ML-r²SCAN+rVV10 gives the hafnium disulfide (0001)/calcium fluoride (111) interface a shortest nearest-neighbour distance across the interface of 3.04 Å.